ML-r2SCAN with HSE06's shift gives amorphous Ge28Se61S11 (remark: a learned potential made the glass; this method failed a lab check) a predicted Tauc gap of 1.78 eV.
ML-r2SCAN with HSE06's shift gives a-B–Se (24 at.% B and 76 at.% Se) (remark: a learned potential made the glass; this method failed a lab check) a predicted Tauc gap of 1.87 eV.
ML-r2SCAN with HSE06's shift predicts that a-Ge–Sb–Te (20 at.% Ge, 32 at.% Sb and 48 at.% Te) (remark: a learned potential made the glass; this method failed a lab check) has a predicted Tauc gap of 0.46 eV.
ML-r2SCAN with HSE06's shift gives amorphous In78Nb22 oxide (remark: a learned potential made the glass; this method failed a lab check) a predicted Tauc gap of 3.10 eV.
ML-r2SCAN with HSE06's shift gives a-Ga–Ge–Sb–S (16 at.% Ga, 46 at.% Ge, 12 at.% Sb and 26 at.% S) (remark: a learned potential made the glass; this method failed a lab check) a predicted Tauc gap of 0.56 eV.
ML-r2SCAN with HSE06's shift gives amorphous lutetium aluminum oxide (Lu$_{0.74}$Al$_{0.26}$O$_{1.5}$) (remark: a learned potential made the glass; this method failed a lab check) a predicted Tauc gap of 5.20 eV.
ML-r2SCAN with HSE06's shift predicts that amorphous lithium yttrium aluminum oxide (Y/(Li+Y+Al) = 0.25, Al/(Li+Y+Al) = 0.06) (remark: a learned potential made the glass; this method failed a lab check) has a predicted Tauc gap of 5.18 eV.
ML-r2SCAN with HSE06's shift gives amorphous hafnium tantalum zirconium oxide (Ta/(Hf+Ta+Zr) = 0.2, Zr/(Hf+Ta+Zr) = 0.13) (remark: a learned potential made the glass; this method failed a lab check) a predicted Tauc gap of 4.97 eV.
ML-r2SCAN with HSE06's shift predicts that amorphous lutetium tantalum titanium oxide (Ta/(Lu+Ta+Ti) = 0.44, Ti/(Lu+Ta+Ti) = 0.08) (remark: a learned potential made the glass; this method failed a lab check) has a predicted Tauc gap of 4.65 eV.
ML-r2SCAN with HSE06's shift predicts that a-Nb-Ta-O (cation ratio Nb:Ta = 80:20) (remark: a learned potential made the glass; this method failed a lab check) has a predicted Tauc gap of 4.18 eV.
ML-r2SCAN with HSE06's shift predicts that amorphous Ge38Te59S3 (remark: a learned potential made the glass; this method failed a lab check) has a predicted Tauc gap of 0.43 eV.
ML-r2SCAN with HSE06's shift predicts that a-Ge–P–Se–S (28 at.% Ge, 6 at.% P, 15 at.% Se and 51 at.% S) (remark: a learned potential made the glass; this method failed a lab check) has a predicted Tauc gap of 2.12 eV.
ML-r2SCAN with HSE06's shift predicts that a-In–As–Te (22 at.% In, 11 at.% As and 67 at.% Te) (remark: a learned potential made the glass; this method failed a lab check) has a predicted Tauc gap of 0.78 eV.
ML-r2SCAN with HSE06's shift predicts that amorphous aluminum zirconium strontium oxide (Zr/(Al+Zr+Sr) = 0.33, Sr/(Al+Zr+Sr) = 0.07) (remark: a learned potential made the glass; this method failed a lab check) has a predicted Tauc gap of 5.51 eV.
ML-r2SCAN with HSE06's shift gives amorphous zinc germanium niobium hafnium oxide (Ge/(Zn+Ge+Nb+Hf) = 0.13, Nb/(Zn+Ge+Nb+Hf) = 0.13, Hf/(Zn+Ge+Nb+Hf) = 0.04) (remark: a learned potential made the glass; this method failed a lab check) a predicted Tauc gap of 3.51 eV.
ML-r2SCAN with HSE06's shift predicts that amorphous Ti62Hf32Fe6 oxide (remark: a learned potential made the glass; this method failed a lab check) has a predicted Tauc gap of 4.08 eV.
ML-r2SCAN with HSE06's shift predicts that amorphous Bi49Pb29Te22 oxide (remark: a learned potential made the glass; this method failed a lab check) has a predicted Tauc gap of 3.13 eV.
ML-r2SCAN with HSE06's shift predicts that amorphous Si55Ti30Zr15 oxide (remark: a learned potential made the glass; this method failed a lab check) has a predicted Tauc gap of 4.63 eV.
ML-r2SCAN with HSE06's shift predicts that a-Ge–As–Se (36 at.% Ge, 10 at.% As and 54 at.% Se) (remark: a learned potential made the glass; this method failed a lab check) has a predicted Tauc gap of 1.23 eV.
ML-r2SCAN with HSE06's shift gives amorphous Al44Ti32Ni24 oxide (remark: a learned potential made the glass; this method failed a lab check) a predicted Tauc gap of 4.19 eV.
ML-r2SCAN with HSE06's shift gives a-SiAlYON (23.7 at.% Si, 14.5 at.% Al, 3.3 at.% Y, 26.9 at.% O and 31.6 at.% N) (remark: a learned potential made the glass; this method failed a lab check) a predicted Tauc gap of 4.79 eV.
ML-r2SCAN with HSE06's shift predicts that amorphous hafnium zinc oxide (Zn/(Hf+Zn) = 0.05) (remark: a learned potential made the glass; this method failed a lab check) has a predicted Tauc gap of 5.41 eV.
ML-r2SCAN with HSE06's shift predicts that amorphous La43Co29Al28 oxide (remark: a learned potential made the glass; this method failed a lab check) has a predicted Tauc gap of 4.29 eV.
ML-r2SCAN with HSE06's shift predicts that amorphous Si69B14La10Ti7 oxide (remark: a learned potential made the glass; this method failed a lab check) has a predicted Tauc gap of 5.01 eV.